# Machine-learning estimates for materials that may not exist (not calculations)

Zn5Mg3 [Cmmm, #65] | ML-r²SCAN | bare plasma frequency ωpl: 8.22 eV
FeYb [Pm-3m, #221] | ML-r²SCAN | bare plasma frequency ωpl: 3.44 eV
InRhLi2 [F-43m, #216] | ML-r²SCAN | bare plasma frequency ωpl: 6.45 eV
Au13Rh6Pd3Ga2Sr9 [C2/m, #12] | ML-r²SCAN | bare plasma frequency ωpl: 2.47 eV
Au5PtGa2La3 [P4mm, #99] | ML-r²SCAN | bare plasma frequency ωpl: 3.93 eV
YGe10Te20Mo6 [R-3, #148] | ML-r²SCAN | bare plasma frequency ωpl: 0.88 eV
Ga2ZnAl3Hf3Ge3 [R-3m, #166] | ML-r²SCAN | bare plasma frequency ωpl: 4.36 eV
AlLa3 [Pnma, #62] | ML-r²SCAN | bare plasma frequency ωpl: 1.88 eV
BiAg7F12 [R-3, #148] | ML-r²SCAN | bare plasma frequency ωpl: 0.66 eV
Ir2Mg2Ge [P4/mbm, #127] | ML-r²SCAN | bare plasma frequency ωpl: 4.69 eV
AuPtY [Pnma, #62] | ML-r²SCAN | bare plasma frequency ωpl: 3.82 eV
PbGaIr6 [P-3m1, #164] | ML-r²SCAN | bare plasma frequency ωpl: 3.69 eV